Learned estimates of DFT results for possibly hypothetical materials (not calculations).

Crystal & Space group & Theory & Electron effective mass [electron masses] \\
\hline
Pr₃Si₂O₈Cl & C2/c & ML-DFT-r2SCAN & 1.1 \\
C₁₀H₁₃NMn & P1 & ML-r2SCAN+rVV10 & 9 \\
Rb₅SbO₄F₂ & Amm2 & ML-r2SCAN+rVV10 & 0.5 \\
Li₂₇TiSb₅Te₂As₄ & Immm & ML-DFT-r2SCAN & 0.9 \\
CsBiCr₂O₈ & P-3 & ML-DFT-r2SCAN & 2.8 \\
CaMn₂Fe₂F₁₅ & Pc & ML-r2SCAN+U & 7 \\
BaBeTe₂ & Pnma & ML-r2SCAN+rVV10 & 0.5 \\
In₄SiBi₂S₁₁ & Fmmm & ML-DFT-r2SCAN & 0.4 \\